Output of a DFT surrogate (not simulated directly)

With an ML model of a dielectric-dependent hybrid with spin–orbit coupling, we obtain for the β-Al₀.₅In₀.₂₅Ga₁.₂₅O₃/β-Al₁.₅In₀.₂₅Ga₀.₂₅O₃ interface, pseudomorphic on β-Al₀.₅Ga₁.₅O₃(010) (remark: this method failed a lab check) a hole barrier from β-Al₀.₅In₀.₂₅Ga₁.₂₅O₃ into β-Al₁.₅In₀.₂₅Ga₀.₂₅O₃ of 0.31 eV.